# Values estimated by a neural network for possibly hypothetical materials (not first-principles results)

With ML-r²SCAN, we obtain for Ga$_{2}$AsSb(001) covered by Cu an interfacial energy per unit area (γ$_{int}$) of 0.95 J/m2.
Calculations on MoP on Ga2AsP(001) with ML-r²SCAN yield an interfacial energy per unit area (γ$_{int}$) of 1.44 J/m2.
Calculations on VIr on AlN(000-1) with ML-r²SCAN yield an interfacial energy per unit area (γ$_{int}$) of 2.27 J/m2.
Calculations on InAs(110) covered by LaSn$_{3}$ with ML-r²SCAN yield an interfacial energy per unit area (γ$_{int}$) of 0.07 J/m2.
Calculations on VPt2 on AlGaSb2(110) with ML-r²SCAN yield an interfacial energy per unit area (γ$_{int}$) of 0.12 J/m2.
Calculations on 4H-SiC(0001) covered by LaSn$_{3}$ with ML-r²SCAN yield an interfacial energy per unit area (γ$_{int}$) of 1.43 J/m2.
With ML-r²SCAN, we obtain for AlGaN$_{2}$(10$\bar{1}$0) covered by Y$_{5}$Si$_{3}$ an interfacial energy per unit area (γ$_{int}$) of 0.06 J/m2.
With ML-r²SCAN, we obtain for GaN(10$\bar{1}$0) covered by HfSi an interfacial energy per unit area (γ$_{int}$) of 0.95 J/m2.
Calculations on O-terminated diamond(001) covered by V$_{3}$Pd with ML-r²SCAN yield an interfacial energy per unit area (γ$_{int}$) of -3.92 J/m2.
Calculations on TiSb2 on BeTe(001) with ML-r²SCAN yield an interfacial energy per unit area (γ$_{int}$) of 0.86 J/m2.
Calculations on NbB2 on AlGaN2(10-10) with ML-r²SCAN yield an interfacial energy per unit area (γ$_{int}$) of 1.67 J/m2.
Calculations on AlAs(110) covered by ZrB$_{2}$ with ML-r²SCAN yield an interfacial energy per unit area (γ$_{int}$) of 1.81 J/m2.
With ML-r²SCAN, we obtain for diamond(001) covered by HfGa$_{2}$ an interfacial energy per unit area (γ$_{int}$) of 3.75 J/m2.
With ML-r²SCAN, we obtain for Ge(001) covered by CaGe an interfacial energy per unit area (γ$_{int}$) of 0.53 J/m2.
With ML-r²SCAN, we obtain for AlAs(110) covered by Re an interfacial energy per unit area (γ$_{int}$) of 1.62 J/m2.
Calculations on ZnS(001) covered by NbZn$_{3}$ with ML-r²SCAN yield an interfacial energy per unit area (γ$_{int}$) of 1.03 J/m2.
Calculations on AlGaN$_{2}$(10$\bar{1}$0) covered by CoSi with ML-r²SCAN yield an interfacial energy per unit area (γ$_{int}$) of 2.24 J/m2.
With ML-r²SCAN, we obtain for Si(001) covered by Nb$_{3}$Os, with interfacial Te an interfacial energy per unit area (γ$_{int}$) of 0.68 J/m2.
Calculations on InAlAs$_{2}$(110) covered by PtGa$_{2}$ with ML-r²SCAN yield an interfacial energy per unit area (γ$_{int}$) of 0.73 J/m2.
Calculations on β-Ga$_{2}$O$_{3}$($\bar{2}$01) covered by MoB with ML-r²SCAN yield an interfacial energy per unit area (γ$_{int}$) of 1.76 J/m2.
With ML-r²SCAN, we obtain for AlSb(110) covered by ScRh an interfacial energy per unit area (γ$_{int}$) of 0.41 J/m2.
Calculations on Hf2Cu on O-terminated diamond(110) with ML-r²SCAN yield an interfacial energy per unit area (γ$_{int}$) of -4.31 J/m2.
With ML-r²SCAN, we obtain for 4H-SiC(000$\bar{1}$) covered by MoN an interfacial energy per unit area (γ$_{int}$) of -2.77 J/m2.
With ML-r²SCAN, we obtain for AlSb(110) covered by YSi an interfacial energy per unit area (γ$_{int}$) of 0.24 J/m2.